Surrogate-model predictions

compound	space group	system	method	remark	result
HfO₂ (hafnium oxide)	Pca2₁, #29	defect pair of a vanadium interstitial defect and P incorporated on the O sublattice	ML-hybrid DFT (HSE06)	shallow levels aren't counted	(6+/4+) transition level above the valence band 1.84 eV
alpha-Al₂O₃	-	Cuᵢ-Sc_Al associate	ML-predicted hybrid DFT (HSE06)	-	E_bind (energy released on pairing) for EF at the CBM 1.01 eV
zinc-blende SiC	-	defect pair of vanadium incorporated on the Si sublattice and B incorporated on the Si sublattice	estimated hybrid DFT (HSE06)	shallow levels aren't counted	(0/−) acceptor level above the valence band 1.54 eV